Output of a DFT surrogate for materials that may not exist:

ML-r2SCAN+rVV10 run on cubic CoGa(110)/chalcopyrite CuBS2(101) interface (remark: this method failed a lab check) finished: work of separation = 1.57 J/m²
an ML model of a learned potential run on non-crystalline As15Sb23Te16Se46 finished: density = 5.06 g/cm³
ML-r2SCAN+rVV10, averaged at 300 K run on Ba2ZrTi2ZnO9 (space group Pm) finished: mean hole mass = 2.48 mₑ
ML-r2SCAN run on Mg6Ag5(013) surface (space group Immm) finished: surface energy = 0.91 J/m²